Properties predicted by machine learning for materials that may not exist:

compound	symmetry	case	theory	ionization energy [eV]
Li3IO4	P2/c	(011) surface, from the bulk band edges	ML-r2SCAN	5.96
BaCaRu2O8 (10-11) surface	R-3	from the bulk band edges	ML-r2SCAN	5.62
Ba4Ga4SnTe12 (001) surface	P-421c	from the bulk band edges	ML-HSE06	5.68
Nb3Cl8	P-3m1	(0001) surface, from the bulk band edges	ML-HSE06	5.12
RaMnF4 (010) surface	Cmc21	from the bulk band edges	ML-HSE06	6.37
Y3Mg2TiS8 (10-11) surface	R-3m	from the bulk band edges	ML-r2SCAN	4.16
Cs2SiSe3	C2/m	(20-1) surface, from the bulk band edges	ML-HSE06	4.60
KRbLi2Cd6S8	Cm	(110) surface, from the bulk band edges	ML-r²SCAN+rVV10	5.46